Estimated by a model fitted to DFT

Compound & Space group & Case & Method & Result \\
\hline
cubic Ge & Fd-3m, #227 & migration of the selenium interstitial, diamond-cubic, charge state 0 & ML-predicted r2SCAN meta-GGA & migration barrier 1.17 eV \\
cubic GaAs & - & substitutional lithium on the gallium site paired with substitutional silicon on the arsenic site (Li_Ga–Si_As) & surrogate HSE06 hybrid DFT & Eb for Li_Ga (q = 0) + Si_As (q = -1) -> (Li_Ga-Si_As) (q = -1) (energy released on pairing) 0.52 eV \\